These calculated values have been blurred a little, so none is exact

| crystal | system | functional | (+2/-1) transition level above the valence band [eV] |
|---|---|---|---|
| monoclinic hafnium dioxide | N_{O} defect | approximate HSE06 | 1.64 |